Estimates from a network trained on simulations (not first-principles results)

With ML-r²SCAN, we obtain for Ba2Pt3Zr (R-3m) a plasmonic quality −ε1/ε2 at 633 nm of 0.12.